Output of a DFT surrogate for materials that may not exist (not calculations):

At the ML-RPBE level, the Ti3O(110) surface (P42/n) shows an adsorption energy of NH calculated with the RPBE functional of -1.68 eV.